Properties predicted by machine learning for known or invented materials (not first-principles results):

We ran ML-r2SCAN+rVV10 on the (001) surface of AgHg2AlTe4 (P-42m) and found that its ionisation energy is 5.23 eV.
We ran ML-r2SCAN on a neutral O vacancy in Zn3(AsO4)2 (R3) (O-rich) and found that its defect formation enthalpy ΔHf is 2.30 eV.
We ran ML-HSE06 + spin-orbit coupling on the interface of InAs0.375P0.625 with Hg0.6875Cd0.3125S (substrate: InAs0.8125Sb0.1875(001)) (remark: this method failed a lab check) and found that its barrier height for electrons going from InAs0.375P0.625 to Hg0.6875Cd0.3125S is -0.49 eV.
When Sr4AgAu2 (Cm) is calculated with ML-r2SCAN, the predicted energy gap is 0.00 eV.
When SrGeTeO6(0001)/GeSb2Te4(0001) is calculated with ML-r2SCAN+rVV10 with HSE06 band edges, the barrier height for holes going from SrGeTeO6 to GeSb2Te4 is -1.69 eV.
We ran ML-r2SCAN on amorphous SiO2/HfO2 with a mixed-oxide dipole layer (75% Sc, 25% In) (remark: a learned potential made the glass; this method failed a lab check; the HfO2 is largely crystalline) and found that its Vth change is -0.115 V.
When MgNb2O6 (P-1) is calculated with ML-HSE06, the optical dielectric constant is 3.96.
We ran ML-r2SCAN+rVV10 with HSE06 band edges on a nitrogen dopant on a selenium site in ordered MgTe0.5Se0.5 (P3m1) (in the growth that favours it most) (remark: further charges may be stable) and found that its formation energy (EF = Eg/2) is 1.32 eV.